Surrogate-model predictions

monoclinic Ti₈Se₃(001) on top of rhombohedral PdCoO₂(011̄2) was studied in estimated r2SCAN+rVV10, where its work of separation W_sep equals 3.46 J/m^2.